Learned estimates of DFT results for known or invented materials

ML-DFT-r2SCAN predicts that a dilute solid solution of aluminum in Ag has a heat of solution from its element of -0.16 eV.